Surrogate-model predictions for known or invented materials:

When Li on Sr's site in BaSr4Au2O8 (space group I4/mmm) is calculated with ML-r²SCAN with HSE06 band edges (remark: further charges may be stable), the acceptor ionization energy (0/-) is 0.63 eV. When a PtSi64(10-17) slab (space group R-3m) is calculated with ML-r²SCAN, the valence band maximum below the vacuum level is 4.94 eV. When tetragonal Sn(110) on top of cubic BaO(100), fit 2 is calculated with ML-r²SCAN+rVV10 with HSE06 band edges (remark: this method failed a lab check), the n-type barrier height is 1.00 eV. We ran ML-r²SCAN+U on LiMnPdO4 (space group Imma) and found that its electron effective mass m* is 1.04 m_0. We ran ML-r²SCAN+rVV10 on LaY7Al6Co (space group R3) and found that its modulus of rigidity (G) is 35.7 GPa. We ran ML-r²SCAN on the Zn–Co antisite pair in Sc7ZnCoSi6Ir6 (space group C2/c) (charge: 0) and found that its total energy change on exchanging the positions of two nearby atoms is 0.67 eV. We ran ML-r²SCAN+rVV10 on HfTeS4 (space group C2/m) and found that its modulus of rigidity (G) is 23.2 GPa. When CoPdAgO4 (space group Imma) is calculated with ML-r²SCAN, the effective mass of holes is 3.8 m_0. We ran ML-r²SCAN on the (113) surface of TaZn12In3 (space group P4/mmm) and found that its surface formation energy is 0.78 J/m^2. We ran ML-r²SCAN on Pd3Cu13Zn2Nb2Mg12 (space group R-3) and found that its B_0 is 97 GPa. When a Sc9Sb4S4(001) slab (space group P4/nmm) is calculated with ML-r²SCAN, the surface formation energy is 0.46 J/m^2. When the point defect F_i in CdTe2F10 (space group Immm) is calculated with ML-r²SCAN+rVV10 with HSE06 band edges (remark: further charges may be stable), the acceptor ionization energy (0/-) is 2.06 eV.